These calculated values have been blurred a little, so none is exact

## monoclinic Ga₂O₃, Sn-on-Ga substitution neighboring a Mg-on-Ga substitution
approximate HSE results
association energy for Mg_Ga⁰ + Sn_Ga⁺ -> (Mg_Ga-Sn_Ga)⁺ (positive if bound): 0.2 eV

## cubic Sc2O3 [Ia-3], Zr on Sc's site next to a vacancy of O
approximate HSE results
association energy for Zr_Sc⁺ + V_O²⁺ -> (Zr_Sc-V_O)³⁺ (positive if bound): -0.61 eV

## sapphire (Al₂O₃), Zr-on-Al substitution neighboring a Ge-on-Al substitution
approximate HSE results
association energy for neutral pair from neutral constituents (positive if bound): 2.12 eV

## baddeleyite-type HfO₂, Ca-on-Hf substitution neighboring a C-on-O substitution
approximate HSE results
remark: the host may rearrange around C_O–Ca_Hf(+4); the host may rearrange around C_O(+6); C_O(+6) may not be converged
association energy for C_O⁶⁺ + Ca_Hf²⁻ -> (C_O-Ca_Hf)⁴⁺ (positive if bound): 3.37 eV

## alpha-quartz SiO₂ [P3₂21], Cu interstitial defect neighboring a Zr-on-Si substitution
approximate HSE results
association energy for Zr_Si⁰ + Cuᵢ²⁺ -> (Zr_Si-Cuᵢ)²⁺ (positive if bound): 0.27 eV

## monoclinic ZrO₂ [P2₁/c], Hf-on-Zr substitution neighboring a Cl-on-O substitution
approximate HSE results
remark: Cl_O–Hf_Zr(+3) has rearranged away from the named sites; the host may rearrange around Cl_O–Hf_Zr(+3); the host may rearrange around Cl_O(+3)
association energy for Fermi level at the host's own trapped hole's level (positive if bound): -0.24 eV

## rutile GeO₂ [P4₂/mnm], H interstitial defect neighboring a Si-on-Ge substitution
approximate HSE results
association energy for n-type limit, EF = Ec (positive if bound): 0.56 eV

## wurtzite GaN [P63mc], interstitial F next to interstitial H
approximate HSE results
remark: F_i–H_i can rearrange into a lower defect; F_i can rearrange into a lower defect
association energy for Fᵢ⁻ + Hᵢ⁺ -> (Fᵢ-Hᵢ)⁰ (positive if bound): 1.47 eV